Estimates for ideal, clean interfaces

Task: estimate the estimated r²SCAN+rVV10 result for CaAgAs(10-10) [P-62m] with a Co(111) [Fm-3m] overlayer (remark: this method failed a lab check: work of separation).
Answer: work of separation 2.42 J/m2

Q: What does estimated r²SCAN+rVV10 give for Fm-3m TiN(100) on Fd-3m Si(110) (remark: this method failed a lab check: work of separation)?
A: The work of separation is 1.45 J/m2.

Q: What does estimated r²SCAN+rVV10 give for Pm-3m NbIr3(111) on P63/mmc WS2(0001) (remark: this method failed a lab check: work of separation)?
A: The work of separation is 1.39 J/m2.

Task: estimate the estimated r²SCAN+rVV10 result for Ta2AlC(0001) [P63/mmc] with a ThIr5(0001) [P6/mmm] overlayer.
Answer: work of separation 6.86 J/m2

Task: estimate the estimated r²SCAN+rVV10 result for P63/mmc Cd(0001) on R-3m KNdTe2(10-11) (remark: this method failed a lab check: work of separation).
Answer: work of separation 0.35 J/m2

Task: estimate the estimated r²SCAN+rVV10 result for ZnGeAs2(110) [I-42d] with a SrCN2(01-12) [R-3m] overlayer.
Answer: work of separation 0.83 J/m2

Task: estimate the estimated r²SCAN+rVV10 result for HfB12(110) [Fm-3m] with a CoSn2(101) [I4/mcm] overlayer.
Answer: work of separation 2.57 J/m2

Q: What does estimated r²SCAN+rVV10 give for Fm-3m Au(111) on I-42d CuGaSe2(103) (remark: this method failed a lab check: work of separation)?
A: The work of separation is 1.01 J/m2.